Compound  Symmetry  Method  Refractive index at 589 nm
monoclinic K8TaIn8Sb7Au8  P2_1/m, #11  ML-r2SCAN+rVV10 shifted to the HSE06 gap  4.02
monoclinic InAgTeS  Cc, #9  ML-r2SCAN+rVV10 shifted to the HSE06 gap  3.10
rhombohedral SnOF  R-3m, #166  ML-r2SCAN+U shifted to the HSE06 gap  2.01
triclinic WTbO4F  P-1, #2  ML-r2SCAN shifted to the HSE06 gap  1.86
K5Rb3TlSe2Cl5  Cmcm  ML-r2SCAN+rVV10 shifted to the HSE06 gap  1.87
orthorhombic MoWOS3  Fmm2, #42  ML-r2SCAN+rVV10 shifted to the HSE06 gap  3.88
monoclinic SnBa2Te3  C2/m, #12  ML-r2SCAN+rVV10 shifted to the HSE06 gap  3.40
triclinic CsCrVO5H  P-1, #2  ML-r2SCAN+U shifted to the HSE06 gap  1.91
monoclinic SnHgS2  P2_1/m, #11  ML-r2SCAN+rVV10 shifted to the HSE06 gap  3.87
BiSb3Te6  P21/m  ML-r2SCAN+rVV10 shifted to the HSE06 gap  5.46
trigonal BiGaKH  P3m1, #156  ML-r2SCAN+rVV10 shifted to the HSE06 gap  3.36
monoclinic Mg7Eu6H26  C2/m, #12  ML-r2SCAN shifted to the HSE06 gap  2.45
triclinic C14H12FNO2S  P-1, #2  ML-r2SCAN+rVV10 shifted to the HSE06 gap  1.83
triclinic C30H22P2Mo6  P-1, #2  ML-r2SCAN+rVV10 shifted to the HSE06 gap  2.59
trigonal Mg2CaTl3F9  P-3m1, #164  ML-r2SCAN+U shifted to the HSE06 gap  1.79
orthorhombic W2NbCrO8  Cmmm, #65  ML-r2SCAN+U shifted to the HSE06 gap  2.61